Machine-learning estimates, not calculations

According to estimated r²SCAN+rVV10, InP(110) (F-43m) on top of MgB7(010) (Imma) has a work of separation of 2.66 J/m².
According to estimated r²SCAN+rVV10, P63/mcm Zr5Ge3(10-10) on Pnnm CrB4(101) has a work of separation of 3.78 J/m².
According to estimated r²SCAN+rVV10, Fm-3m Yb(111) on P63/mmc Ru(10-11) has a work of separation of 3.33 J/m².
At the estimated r²SCAN+rVV10 level, TiB2(0001) (P6/mmm) on top of Cr3C(010) (Pnma) shows a work of separation of 6.86 J/m².
At the estimated r²SCAN+rVV10 level, WN(10-10) (P-6m2) on top of AlInAs2(112) (P-4m2) [zincblende (110)] (remark: this method failed a lab check: work of separation) shows a work of separation of 0.66 J/m².
At the estimated r²SCAN+rVV10 level, W2C(101) (Pbcn) on top of HfS2(0001) (P-3m1) (remark: this method failed a lab check: work of separation) shows a work of separation of 1.73 J/m².
At the estimated r²SCAN+rVV10 level, Ba2Nb5O9(001) (P4/mmm) on top of Ta2C(01-11) (P-3m1) shows a work of separation of 2.16 J/m².
According to estimated r²SCAN+rVV10, V3Sb(110) (Pm-3n) on top of Ca3AsN(100) (Pnma) (remark: this method failed a lab check: work of separation) has a work of separation of 2.74 J/m².
At the estimated r²SCAN+rVV10 level, MoN(10-10) (P63mc) on top of TiS2(0001) (P-3m1) (remark: this method failed a lab check: work of separation) shows a work of separation of 1.2 J/m².
At the estimated r²SCAN+rVV10 level, LaSb(100) (Fm-3m) on top of Ti3AlC(100) (Pm-3m) shows a work of separation of 1.59 J/m².
According to estimated r²SCAN+rVV10, Cd(0001) (P63/mmc) on top of TiSi2(111) (Fddd) has a work of separation of 1 J/m².
According to estimated r²SCAN+rVV10, Ti2GaC(0001) (P63/mmc) on top of Ga(111) (Cmce) has a work of separation of 3.62 J/m².
At the estimated r²SCAN+rVV10 level, Pm-3m FeRh(110) on P63/mmc Ho(10-11) shows a work of separation of 3.27 J/m².
According to estimated r²SCAN+rVV10, MgAg(110) (Pm-3m) on top of Ru7B3(11-20) (P63mc) has a work of separation of 3.29 J/m².
At the estimated r²SCAN+rVV10 level, NbAu2(10-10) (P6/mmm) on top of Li2CeP2(0001) (P-3m1) (remark: this method failed a lab check: work of separation) shows a work of separation of 2.32 J/m².
According to estimated r²SCAN+rVV10, the YF3(111)/Cu(001) interface (remark: this method failed a lab check: a work of adhesion's change between two substrates) has a work of separation of 0.6 J/m².